compound	space group	case	method	result
NiTi₆N₄	#63	-	ML-DFT-r2SCAN	density of states at the Fermi level with spin-orbit coupling 0.48 per eV per atom
MgIn2O2S2	C2/c	-	ML-DFT-HSE06	predicted minimum direct energy gap 2.4 eV
Ni₃(PO₄)₂ (nickel phosphate)	#14	-	ML-r2SCAN+U	mean vibrational frequency 478 cm^-1
PdB₃O₈	#2	at T = 300 K	ML-DFT-r2SCAN	percent of heat-carrying phonon scattering due to four-phonon processes 19